Estimated by a model fitted to DFT

ML-estimated r²SCAN+rVV10 run on Zr3AlN(010) with an Os(0001) overlayer finished: work of separation = 4.97 J/m²
ML-estimated r²SCAN+rVV10 run on Ag(111) with a Cr(110) overlayer finished: work of separation = 2.93 J/m²
ML-estimated r²SCAN+rVV10 run on Pmmn TaNi3(100) on Pm-3m TbZn(110) finished: work of separation = 3.43 J/m²
ML-estimated r²SCAN+rVV10 run on Fm-3m Cu(110) on Pbcn V2C(010) finished: work of separation = 3.45 J/m²
ML-estimated r²SCAN+rVV10 run on Ta(110) with a MgB2(10-11) overlayer finished: work of separation = 3.97 J/m²
ML-estimated r²SCAN+rVV10 run on LuMg(111) with a VRh3(110) overlayer finished: work of separation = 4.88 J/m²
ML-estimated r²SCAN+rVV10 run on TlInTe2(211) with a CoGa3(100) overlayer (remark: this method failed a lab check: work of separation) finished: work of separation = 0.92 J/m²
ML-estimated r²SCAN+rVV10 run on ScPt(110) with a Dy(10-10) overlayer finished: work of separation = 2.48 J/m²
ML-estimated r²SCAN+rVV10 run on rhombohedral Ga2O3(01-12) with a SiO2(110) (I-42d) overlayer finished: work of separation = 1.48 J/m²
ML-estimated r²SCAN+rVV10 run on Co2MnGe(100) with a SrPd2(100) overlayer finished: work of separation = 3.28 J/m²
ML-estimated r²SCAN+rVV10 run on TaP(001) with a Hf3Te2(001) overlayer finished: work of separation = 1.91 J/m²
ML-estimated r²SCAN+rVV10 run on NbIr(101) with a Pb(100) overlayer finished: work of separation = 2.12 J/m²